Approximate values: calculated results with some random noise added.

Property: migration barrier in all three dimensions; system: $\mathrm{V_{C}}$-mediated $\mathrm{Se_{C}}$ diffusion in C (Fd-3m, No. 227, diamond-cubic, charge state 0) (remark: r2SCAN's barrier changed by +0.40 eV from the smaller supercell to the larger, so it may not be converged in the cell's size; The program warned of excitonic_instability at the lowest form or on the highest hop, so an electronic state may not be the lowest; At the highest saddle the closed shell isn't the lowest electronic state); approximate HSE06 value: about 9.1 eV.
With the approximate r²SCAN (VASP, unrelaxed, k points: 4, spin orbit: False) functional, the electron barrier height shift for a-Ti$_{0.33}$(Si,Ge)0.67/Si$_{0.5}$Ge$_{0.5}$ contact sample #2 with Sb_Ge at film site #1 (1 Ti + 4 Ge coordination) works out to -0.27 eV.
For a Ni(111)/Sr-terminated SrZrO$_{3}$(101) stack (remark: this method failed a lab check: a work of adhesion's change between two substrates), the interface separation energy at the approximate r²SCAN+rVV10 level of theory is 1.57 J m⁻².
Density functional theory with approximate r2SCAN puts the segregation energy at the most favorable site for tellurium in iridium at 450 K at about -1.50 eV.
The approximate HSE06 data give the metastable (2−/3−) charge transition level below the CBM for F on O's site next to a vacancy of O in HfO2 (Pca21) as about -0.08 eV.
Approximate r2SCAN highest saddle-point energy for solute jumps for $\mathrm{V_{Al}}$-mediated $\mathrm{Fe_{Al}}$ diffusion in AlN (charge state -3, unpaired electrons: 5): 1.1 eV.
[approximate r2SCAN] The migration energy along [0 1 0] for interstitial sulfur ($\mathrm{S_{i}}$) diffusion in Ga$_{2}$O$_{3}$ (C2/m, No. 12, β-phase, charge state +2) is about 0.9 eV.
Here the GB segregation energy E$_{seg}$ per defect for a (10-11) grain boundary in Ru with interstitial O at site 2 and substitutional O at the tight site is given by approximate r²SCAN (VASP, on a learned potential's structure, cutoff ev: 450, mesh ang: 32, semicore: True) as -1.76 eV.
Turning to Ta3Pb on amorphous SiO2 (remark: a learned potential made the glass), the approximate r2SCAN unrelaxed work of adhesion amounts to about 0.6 J m⁻².
The approximate r2SCAN result for the Gibbs free energy of grain boundary segregation of lead in ruthenium at 400 K is -0.95 eV.
Approximate r2SCAN | Mn replacing Al or In at the interface of In$_{0.5}$Al$_{0.5}$As grown on InP(001) (at a coverage of 1.43 × 10¹⁴ atoms cm⁻²) | E$_{rel}$ (Al site, In$_{0.5}$Al$_{0.5}$As atomic layer 2, main interface site = 0) | 0.03 eV
For Ni2Si on 6H-SiC(0001) (remark: this method failed its lab check), the φ$_{Bp}$ expected from approximate r²SCAN with HSE06 band edges is 1.39 eV.
Density functional theory with approximate r²SCAN+rVV10 with HSE06 band edges puts the barrier height for holes going from the bottom layer to the top layer for monolayer phosphorene stacked on monolayer CdI$_{2}$ (remark: this method failed a lab check: barrier for holes) at about -1.90 eV.
Q: What is the approximate r2SCAN lowest total energy found for defects 5.44 Å apart minus that of the nearest pair in the 0 charge state for a complex of a chlorine substitutional on tellurium and a sodium substitutional on cadmium in CdTe? A: about 0.58 eV.
[approximate r2SCAN] The segregation energy at the most favorable site for phosphorus in gold at 450 K is about -0.8 eV.
